Machine-learning estimates, not calculations

Task: estimate the estimated HSE result for a pair made of substitutional Cu and substitutional In (Cu_Si–In_Si) in diamond cubic silicon.
Answer: binding energy of the complex for E_F at the CBM (positive if bound) 0.42 eV

Q: What does surrogate HSE give for a pair made of a Hf atom occupying a Ga lattice site and a Mn atom occupying a Ga lattice site (Hf_Ga–Mn_Ga) in wurtzite gallium nitride?
A: The binding energy of the complex for E_F at midgap (positive if bound) is 0.62 eV.

Task: estimate the estimated HSE result for a pair made of an As atom occupying a Ge lattice site and a Sn atom occupying a Si lattice site (As_Ge–Sn_Si) in zinc-blende Si0.5Ge0.5 (ordered alloy).
Answer: binding energy of the complex for neutral pair from neutral constituents (positive if bound) 0.13 eV

Task: estimate the ML-estimated HSE result for a pair made of a Fe atom occupying a Hf lattice site and a Sr atom occupying a Hf lattice site (Fe_Hf–Sr_Hf) in hafnium oxide (space group Pca2_1).
Answer: binding energy of the complex for neutral pair from neutral constituents (positive if bound) 0.83 eV

Q: What does ML-predicted HSE give for S on C's site next to Zn on C's site in 3C-SiC (space group F-43m)?
A: The binding energy of the complex for neutral pair from neutral constituents (positive if bound) is 3.58 eV.

Q: What does ML-HSE give for a pair made of a Cl atom occupying an As lattice site and a Zn atom occupying a Ga lattice site (Cl_As–Zn_Ga) in ZB gallium arsenide?
A: The binding energy of the complex for neutral pair from neutral constituents (positive if bound) is 1.73 eV.

Q: What does surrogate HSE give for a pair made of a P atom occupying a N lattice site and a Zr atom occupying an Al lattice site (P_N–Zr_Al) in wurtzite aluminum nitride (space group P6_3mc)?
A: The binding energy of the complex for neutral pair from neutral constituents (positive if bound) is 0.28 eV.

Task: estimate the ML-HSE result for Hf on Ga's site next to Mo on Ga's site in β-Ga2O3 (space group C2/m).
Answer: binding energy of the complex for Fermi level at the host's own trapped hole's level (positive if bound) -1.81 eV

Q: What does ML-estimated HSE give for a pair made of an interstitial F atom and interstitial Zn (F_i–Zn_i) in zinc-blende ZnSe (space group F-43m)?
A: The binding energy of the complex for E_F at midgap (positive if bound) is 1.04 eV.

Task: estimate the estimated HSE result for a pair made of a P atom occupying a Ga lattice site and a W atom occupying an In lattice site (P_Ga–W_In) in IGZO (space group P2/m) (ordered alloy).
Answer: binding energy of the complex for neutral pair from neutral constituents (positive if bound) 0.06 eV

Task: estimate the ML-predicted HSE result for a pair made of a Mg atom occupying a Si lattice site and an interstitial C atom (Mg_Si–C_i) in β-silicon nitride (space group P6_3/m).
Answer: binding energy of the complex for neutral pair from neutral constituents (positive if bound) 4.42 eV

Q: What does ML-HSE give for N on O's site next to Zn on Si's site in α-quartz SiO2 (space group P3221)?
A: The binding energy of the complex for (N_O–Zn_Si)⁺ formed from N_O⁺ + Zn_Si⁰ (positive if bound) is 3.31 eV.

Task: estimate the estimated HSE result for La on Al's site next to Na on Al's site in zinc-blende AlAs (space group F-43m).
Answer: binding energy of the complex for E_F at midgap (positive if bound) 0.06 eV

Q: What does ML-HSE give for a pair made of a vacant Be site and an interstitial N atom (Va_Be–N_i) in wurtzite beryllium oxide (space group P6_3mc)?
A: The binding energy of the complex for (Va_Be–N_i)⁰ formed from Va_Be⁻ + N_i⁺ (positive if bound) is 4.08 eV.

Q: What does estimated HSE give for interstitial Be next to interstitial vanadium (V, which isn't a vacancy) in α-Al2O3 (space group R-3c)?
A: The binding energy of the complex for (Be_i–vanadium_i)⁵⁺ formed from Be_i²⁺ + vanadium_i³⁺ (positive if bound) is -1.65 eV.

Task: estimate the ML-predicted HSE result for C on O's site next to Mg on Cu's site in Cu2O (space group Pn-3m).
Answer: binding energy of the complex for (C_O–Mg_Cu)⁺ formed from C_O⁰ + Mg_Cu⁺ (positive if bound) 0.34 eV

Q: What does ML-HSE give for Ge on Si's site next to Mg on Si's site in Si2N2O (space group Cmc21)?
A: The binding energy of the complex for (Ge_Si–Mg_Si)⁰ formed from Ge_Si⁰ + Mg_Si⁰ (positive if bound) is 0.33 eV.

Task: estimate the ML-predicted HSE result for a pair made of a P atom occupying a Hf lattice site and a Zn atom occupying a Hf lattice site (P_Hf–Zn_Hf) in ordered Hf0.5Zr0.5O2 (space group Pc) (ordered alloy).
Answer: binding energy of the complex for (P_Hf–Zn_Hf)⁻ formed from P_Hf⁺ + Zn_Hf²⁻ (positive if bound) 0.88 eV

Q: What does surrogate HSE give for As on C's site next to interstitial Mn in C (space group Fd-3m)?
A: The binding energy of the complex for (As_C–Mn_i)³⁺ formed from As_C⁺ + Mn_i²⁺ (positive if bound) is -1.64 eV.

Task: estimate the surrogate HSE result for a pair made of an As atom occupying an Y lattice site and an interstitial Cl atom (As_Y–Cl_i) in cubic yttrium oxide.
Answer: binding energy of the complex for E_F at midgap (positive if bound) 1.22 eV